Estimates, from a fitted model

For each compound: ML-estimated bulk modulus K [GPa]; ML-estimated energy of formation [eV/at.]
Co10LaPr: 110, -0.09
Tb0.6Nb0.4B1.97: 210, -0.79
ScSi2HO6: 80, -3.1
Ca2Rh: 43, -0.32
Na0.02CrAg1.98O4: 52, -1.1
CrO: 150, -1.9
NiO6Si2Sr: 110, -2.9
CoIn5Y: 77, -0.32
TiGeO4: 220, -2.6
GaOY2: 100, -2.0
La3AsO7: 110, -3.2
Co2FeNb2O8: 150, -2.2
Au2ErKOs4P12: 140, -0.53
Li0.8Pd0.2: 29, -0.22
Nb0.5Ta0.5Ga3: 130, -0.28
CdTe0.9O0.1: 44, -0.53
CaSe0.75Te0.25: 49, -2.2
Cl4CuK3NO3: 18, -1.4
Sn0.9Ge0.1Se2: 27, -0.40
AlOsSb: 150, -0.25
CrFTe: 34, -1.5
Na0.15Ag1.85O: 75, -0.25
Sr0.15Eu0.85Te: 38, -1.9
TaSbSe2O8: 42, -1.6